# Predictions of a model fitted to DFT for materials that may not exist

ML-r²SCAN run on Sn2Pd9Zr in P4/mmm, (1 1 2) surface plane finished: surface energy = 1.5 J/m^2